Estimates, from a fitted model

For each compound: ML-estimated volume per atom [Å^3]; ML-estimated ΔH_f [eV/atom]; ML-estimated hardness [GPa]; ML-estimated thermal conductivity κ [W/m·K]
HfH4O2F3, 9.57 -2.24 2.33 1.71
NiP$_{2}$O$_{6}$ (nickel metaphosphate), 11.40 -2.20 7.2 5.8
N$_{2}$H$_{8}$SnI$_{6}$, 22.3 -0.41 0.89 1.10
Bi$_{2}$Fe$_{2}$Ta$_{2}$O$_{9}$, 13.08 -2.12 5.6 1.73
Fe$_{5}$P$_{2}$Pb$_{2}$IO$_{12}$, 14.08 -1.81 4.03 1.67
As$_{4}$Fe$_{2}$O$_{13}$, 10.85 -1.51 7.5 8.3
S$_{7}$Mo$_{3}$TeI$_{6}$, 30.6 -0.38 1.10 1.02
TaBaS$_{16}$F$_{6}$, 22.9 -1.01 1.62 1.35